According to ML-r2SCAN meta-GGA, YPSe (space group Pca21) has a K_0 of 78 GPa.

At the ML-r2SCAN meta-GGA level, Zr3Ni on amorphous Al2O3 (remark: a learned potential made the glass; this method failed a lab check) shows an EWF of 3.68 eV.

At the ML-r2SCAN+rVV10 with HSE06 band edges level, trigonal AlPO₄(0001) contacted by rhombohedral NiS(112̄0) (remark: this method failed a lab check) shows a Φ_Bn of 4.43 eV.

At the ML-r2SCAN+rVV10 level, Sr(111) on La-ended La2SiO5(010) (X1 oxyorthosilicate structure) (remark: this method failed a lab check) shows a work of separation W_sep of 0.89 J/m2.